Surrogate-model predictions

beta-Ga$_2$O$_3$ (No. 12), Co$_\text{i}$-S$_\text{O}$ associate | ML-HSE06 hybrid DFT | pairing energy (positive means attraction) for Fermi level at the conduction band minimum -0.05 eV
θ-Al$_2$O$_3$ (No. 12), H$_\text{i}$-Cl$_\text{i}$ associate | surrogate HSE06 hybrid DFT | pairing energy (positive means attraction) for Cl$_\text{i}^{0}$ + H$_\text{i}^{+1}$ → (Cl$_\text{i}$-H$_\text{i}$)$^{+1}$ 0.47 eV
4H-SiC (P63mc), Be on Si's site next to Nb on Si's site | ML-estimated HSE06 hybrid DFT | pairing energy (positive means attraction) for Be$_\text{Si}^{-2}$ + Nb$_\text{Si}^{0}$ → (Be$_\text{Si}$-Nb$_\text{Si}$)$^{-2}$ 0.47 eV
wurtzite GaN, F$_\text{i}$-Te$_\text{N}$ associate | ML-predicted HSE06 hybrid DFT | pairing energy (positive means attraction) for Fermi level at the conduction band minimum 0.88 eV
alpha-quartz SiO$_2$, C$_\text{i}$-Ca$_\text{Si}$ associate | surrogate HSE06 hybrid DFT | pairing energy (positive means attraction) for Ca$_\text{Si}^{-2}$ + C$_\text{i}^{+1}$ → (Ca$_\text{Si}$-C$_\text{i}$)$^{-1}$ 3.34 eV
zincite (ZnO), Ca$_\text{Zn}$-Al$_\text{Zn}$ associate | ML-predicted HSE06 hybrid DFT | pairing energy (positive means attraction) for neutral defects 0.07 eV
diamond cubic Si, Ge$_\text{Si}$-F$_\text{Si}$ associate | ML-predicted HSE06 hybrid DFT | pairing energy (positive means attraction) for F$_\text{Si}^{-1}$ + Ge$_\text{Si}^{0}$ → (F$_\text{Si}$-Ge$_\text{Si}$)$^{-1}$ 0.47 eV
monoclinic HfO$_2$ (No. 14), V$_\text{Hf}$-Re$_\text{Hf}$ associate | estimated HSE06 hybrid DFT | pairing energy (positive means attraction) for Re$_\text{Hf}^{+3}$ + V$_\text{Hf}^{0}$ → (Re$_\text{Hf}$-V$_\text{Hf}$)$^{+3}$ -0.13 eV
zinc-blende ZnS (No. 216), Mo$_\text{Zn}$-Ag$_\text{Zn}$ associate | surrogate HSE06 hybrid DFT | pairing energy (positive means attraction) for Ag$_\text{Zn}^{-1}$ + Mo$_\text{Zn}^{0}$ → (Ag$_\text{Zn}$-Mo$_\text{Zn}$)$^{-1}$ 0.15 eV
2H-AlN, Mo$_\text{Al}$-Ge$_\text{Al}$ associate | surrogate HSE06 hybrid DFT | pairing energy (positive means attraction) for Ge$_\text{Al}^{+1}$ + Mo$_\text{Al}^{0}$ → (Ge$_\text{Al}$-Mo$_\text{Al}$)$^{+1}$ 0.07 eV
cassiterite (SnO$_2$), Sc$_\text{Sn}$-Ge$_\text{Sn}$ associate | ML-estimated HSE06 hybrid DFT | pairing energy (positive means attraction) for Ge$_\text{Sn}^{+1}$ + Sc$_\text{Sn}^{+1}$ → (Ge$_\text{Sn}$-Sc$_\text{Sn}$)$^{+2}$ 0.18 eV
InGaZnO4 (P2/m), Li on Ga's site next to Mn on Ga's site, an ordered alloy | ML-HSE06 hybrid DFT | pairing energy (positive means attraction) for Li$_\text{Ga}^{-1}$ + Mn$_\text{Ga}^{+1}$ → (Li$_\text{Ga}$-Mn$_\text{Ga}$)$^{0}$ 1.1 eV
monoclinic ordered Hf$_{0.5}$Zr$_{0.5}$O$_2$ (No. 7), Mg$_\text{Hf}$-Be$_\text{Zr}$ associate, chemically ordered alloy | ML-predicted HSE06 hybrid DFT | pairing energy (positive means attraction) for Be$_\text{Zr}^{0}$ + Mg$_\text{Hf}^{0}$ → (Be$_\text{Zr}$-Mg$_\text{Hf}$)$^{0}$ 1.89 eV
antiferrodistortive SrTiO$_3$, B$_\text{Sr}$-Al$_\text{Ti}$ associate | estimated HSE06 hybrid DFT | pairing energy (positive means attraction) for Al$_\text{Ti}^{-1}$ + B$_\text{Sr}^{+1}$ → (Al$_\text{Ti}$-B$_\text{Sr}$)$^{0}$ 0.15 eV
c-BN, V$_\text{B}$-F$_\text{N}$ associate | surrogate HSE06 hybrid DFT | pairing energy (positive means attraction) for F$_\text{N}^{+2}$ + V$_\text{B}^{-2}$ → (F$_\text{N}$-V$_\text{B}$)$^{0}$ 5.17 eV
cubic GaP, N$_\text{P}$-Ca$_\text{Ga}$ associate | ML-HSE06 hybrid DFT | pairing energy (positive means attraction) for neutral defects 0.77 eV
A-La$_2$O$_3$, V$_\text{O}$-C$_\text{La}$ associate | ML-predicted HSE06 hybrid DFT | pairing energy (positive means attraction) for C$_\text{La}^{+2}$ + V$_\text{O}^{+2}$ → (C$_\text{La}$-V$_\text{O}$)$^{+4}$ 0.42 eV
rutile GeO$_2$, Ge$_\text{i}$-Be$_\text{Ge}$ associate | ML-predicted HSE06 hybrid DFT | pairing energy (positive means attraction) for Be$_\text{Ge}^{-2}$ + Ge$_\text{i}^{+4}$ → (Be$_\text{Ge}$-Ge$_\text{i}$)$^{+2}$ 5.5 eV
zinc-blende GaAs (F-43m), La on Ga's site next to Si on As's site | estimated HSE06 hybrid DFT | pairing energy (positive means attraction) for La$_\text{Ga}^{0}$ + Si$_\text{As}^{-1}$ + h⁺ → (La$_\text{Ga}$-Si$_\text{As}$)$^{0}$ 0.17 eV
2H-WS$_2$, Cu$_\text{i}$-Te$_\text{S}$ associate | ML-predicted HSE06 hybrid DFT | pairing energy (positive means attraction) for Fermi level at the conduction band minimum 0.09 eV
zinc-blende ZnSe (No. 216), Te$_\text{Se}$-Ga$_\text{Zn}$ associate | surrogate HSE06 hybrid DFT | pairing energy (positive means attraction) for Fermi level in the middle of the gap 0.19 eV
cubic Sc$_2$O$_3$ (No. 206), C$_\text{i}$-Li$_\text{Sc}$ associate | surrogate HSE06 hybrid DFT | pairing energy (positive means attraction) for Li$_\text{Sc}^{-2}$ + C$_\text{i}^{0}$ → (Li$_\text{Sc}$-C$_\text{i}$)$^{-2}$ 0.88 eV
orthorhombic N2 O1 Si2 (No. 36), P$_\text{Si}$-In$_\text{Si}$ associate | estimated HSE06 hybrid DFT | pairing energy (positive means attraction) for Fermi level at the valence band maximum 0.37 eV
rhombohedral LaAlO$_3$ (No. 167), Y$_\text{La}$-Ta$_\text{Al}$ associate | ML-estimated HSE06 hybrid DFT | pairing energy (positive means attraction) for Fermi level in the middle of the gap 0.13 eV